Estimated by a model fitted to DFT

Within ML-predicted r2SCAN+rVV10, cubic LaPt₂ (110)/cubic AlP (110) (remark: this method failed a lab check: work of separation) is found to have a work of separation (WoS) of 2.04 J m-2.
Within ML-predicted r2SCAN+rVV10, orthorhombic ScGe₂ (021)/monoclinic TaSb₂ (001) is found to have a work of separation (WoS) of 2.41 J m-2.
Within ML-predicted r2SCAN+rVV10, tetragonal FePt (101)/hexagonal CaAgAs (0001) (remark: this method failed a lab check: work of separation) is found to have a work of separation (WoS) of 1.29 J m-2.
Within ML-predicted r2SCAN+rVV10, pyrochlore Lu₂Sn₂O₇ (110)/tetragonal Cu₂ZnGeS₄ (110) is found to have a work of separation (WoS) of 0.69 J m-2.
Within ML-predicted r2SCAN+rVV10, rock-salt TbAs (100)/tetragonal CdSnP₂ (100) (remark: this method failed a lab check: work of separation) is found to have a work of separation (WoS) of 0.69 J m-2.
Ni (111) on orthorhombic perovskite-type LaGaO₃ (120) was studied in ML-predicted r2SCAN+rVV10 (remark: this method failed a lab check: a work of adhesion's change between two substrates), where its interfacial cleavage energy equals 1.54 J m-2.
Within ML-predicted r2SCAN+rVV10, orthorhombic CaAg (010)/trigonal SiO₂ (101̄0) (remark: this method failed a lab check: work of separation) is found to have a work of separation (WoS) of 2.83 J m-2.
tetragonal Ir₃Si (001)/hexagonal LaCu₂ (0001) was studied in ML-predicted r2SCAN+rVV10, where its work of separation (WoS) equals 3.84 J m-2.
orthorhombic Ba₂ZnSb₂ (010)/cubic MgTe₂ (100) was studied in ML-predicted r2SCAN+rVV10, where its work of separation (WoS) equals 0.54 J m-2.
Within ML-predicted r2SCAN+rVV10, Fd-3m LaNi2(111) on I4/mmm Cs2HgO2(001) (remark: this method failed a lab check: work of separation) is found to have a work of separation (WoS) of 0.79 J m-2.
Within ML-predicted r2SCAN+rVV10, cubic TiN (100)/hexagonal NiAs (101̄0) is found to have a work of separation (WoS) of 1.29 J m-2.
Within ML-predicted r2SCAN+rVV10, cubic CaS (100)/tetragonal InGaSb₂ (001) [zincblende (100)] is found to have a work of separation (WoS) of 0.48 J m-2.
Within ML-predicted r2SCAN+rVV10, CuPd (110) on ruthenium diboride-type OsB₂ (210) (remark: this method has passed no lab check, and failed one on pairs that react) is found to have an interfacial cleavage energy of 3.28 J m-2.
tetragonal InGaP₂ (100) [zincblende (110)]/orthorhombic Na₂PtO₂ (001) was studied in ML-predicted r2SCAN+rVV10, where its work of separation (WoS) equals 0.46 J m-2.
CaCu5-type YCo₅ (0001)/α-W (110) was studied in ML-predicted r2SCAN+rVV10, where its work of separation (WoS) equals 5.04 J m-2.
Within ML-predicted r2SCAN+rVV10, hexagonal Re (101̄0)/M'-GdTaO₄ (010) (remark: this method failed a lab check: work of separation) is found to have a work of separation (WoS) of 1.26 J m-2.
Within ML-predicted r2SCAN+rVV10, Tl(0001) on ZrN(110) (rock salt structure) (remark: this method has passed no lab check, and failed one on pairs that react) is found to have an interfacial cleavage energy of 1.64 J m-2.
Within ML-predicted r2SCAN+rVV10, hexagonal TaB₂ (0001)/cubic TaC (100) is found to have a work of separation (WoS) of 4.08 J m-2.
tetragonal Pb₂ZrTiO₆ (110) [perovskite (100)]/tetragonal CdSnP₂ (100) was studied in ML-predicted r2SCAN+rVV10, where its work of separation (WoS) equals 0.59 J m-2.
Within ML-predicted r2SCAN+rVV10, fcc Pt (100)/monoclinic La₂Si₂O₇ (001) (remark: this method failed a lab check: work of separation) is found to have a work of separation (WoS) of 1.28 J m-2.
Within ML-predicted r2SCAN+rVV10, rhombohedral Ti₈C₅ (0001)/InSe (0001) [P6₃/mmc] (remark: this method failed a lab check: work of separation) is found to have a work of separation (WoS) of 2.55 J m-2.
Within ML-predicted r2SCAN+rVV10, AlB2-type YSi₂ (112̄0)/rhombohedral RbSmO₂ (0001) (remark: this method failed a lab check: work of separation) is found to have a work of separation (WoS) of 0.34 J m-2.
Within ML-predicted r2SCAN+rVV10, trigonal SrMg₂As₂ (101̄1)/cubic PbS (100) is found to have a work of separation (WoS) of 0.89 J m-2.
hexagonal Tm (0001)/tetragonal MnIr (112) was studied in ML-predicted r2SCAN+rVV10, where its work of separation (WoS) equals 3.92 J m-2.